Surrogate-model predictions for real and hypothetical materials (not calculations):

Compound; Space group; Functional; Volume-normalised absorption cross-section of a small spherical particle in water over 700–1350 nm [μm²/μm³]
Cu4Au2Te; P4/nmm; ML-r2SCAN; 4.62
ScTe4Zn; F-43m; ML-r2SCAN; 7.41
Re3Pd2Rh; C2/m; ML-r2SCAN; 2.75
Fe10Pt12Au12F3; P1; ML-r2SCAN; 4.32
ZrMg2Pt9; P4/mmm; ML-r2SCAN; 4.75
CaTi4Nb6Sn6Po2; P6/mmm; ML-r2SCAN; 4.89
Sc4CuAuC2; P-6m2; ML-r2SCAN; 6.96
Y4N3F; Cmmm; ML-r2SCAN; 11.3
MnZrNi2; Amm2; ML-r2SCAN; 4.25
Zn2Cr2Cu3Pt15Rh10; P4mm; ML-r2SCAN; 2.33
CsPdPaTe3; P21/m; ML-r2SCAN+rVV10; 3.06
La2Pd4Pt2Ge; I4/mmm; ML-r2SCAN; 5.81
La4Mg3In2Ga6; Pmn2_1; ML-r2SCAN; 3.82
TaNbCu8Ge4; Cmmm; ML-r2SCAN; 4.84
Co2OsB2; Cmmm; ML-r2SCAN; 4.34
Ir2CuBi; Fm-3m; ML-r2SCAN; 4.85